Estimated by a model fitted to DFT

Compound & Method & Remark & Work per unit area to separate the interface into two free surfaces [J m⁻²] \\
\hline
Pt(111)/AlSb(111)B interface & surrogate r2SCAN+rVV10 & this method failed a lab check: work of separation & 3.4 \\
Ti$_{2}$O$_{3}$(01$\bar{1}$2)/HfGe$_{2}$(001) interface & surrogate r2SCAN+rVV10 & - & 1.6 \\
I41/amd Zr9S2(001) on P213 CoSi(100) & surrogate r2SCAN+rVV10 & - & 3.9 \\
Ti$_{2}$AlC(0001)/AgAlSe$_{2}$(103) interface & surrogate r2SCAN+rVV10 & this method failed a lab check: work of separation & 2.9 \\